Estimates, from a fitted model

Columns: ML-estimated band gap [electronvolts]; ML-estimated bulk modulus [gigapascals]
Hg0.85Cd0.15O: 2.06 54
TbTeAs: 0.59 76
Sr3N2 (strontium nitride): 0.99 61
Ba2.1Cd0.9YScS6: 2.68 58
KVPbO4: 3.06 33.6
K2EuMo2O8: 2.38 42.7
In0.9Ga0.1As0.79P0.21: 0.70 62
K2Cr3Mo3O16: 1.70 40.1